Estimates for ideal, clean interfaces

At the ML-predicted r²SCAN+rVV10 level, a Ba2BiSbO6 (01-12)/Cu3TaTe4 (100) stack shows a work of separation W_sep of 0.8 J m⁻².

According to ML-predicted r²SCAN+rVV10, Li (110) deposited on ZrC (110) (rock salt structure) (remark: this method has passed no lab check, and failed one on pairs that react) has a work of separation W_sep of 2.35 J m⁻².